ML-r²SCAN predicts that Rb3Y2ScSe3S3 [C2/m] has an isotropic average of the lattice thermal conductivity tensor at 300 K without isotopic disorder (phonon Boltzmann equation, r2SCAN meta-GGA) of 2.49 W m⁻¹ K⁻¹. ML-r2SCAN+rVV10 predicts that the cadmium zinc chloride Cd<sub>3</sub>Zn<sub>5</sub>Cl<sub>16</sub> [No. 5] (temperature: 300) has an isotropic average of the lattice thermal conductivity tensor at 300 K without isotopic disorder (phonon Boltzmann equation, r2SCAN meta-GGA) of 0.51 W m⁻¹ K⁻¹. ML-r2SCAN+rVV10 predicts that the Ba-Sr-Sn compound BaSrSn [No. 204] (temperature: 300) has an isotropic average of the lattice thermal conductivity tensor at 300 K without isotopic disorder (phonon Boltzmann equation, r2SCAN meta-GGA) of 1.12 W m⁻¹ K⁻¹. ML-r²SCAN gives Tb<sub>2</sub>Ti<sub>2</sub>O<sub>5</sub>S<sub>2</sub> [No. 139] (at T = 300 K) a k<sub>L</sub> (no isotope scattering) of 6.4 W m⁻¹ K⁻¹.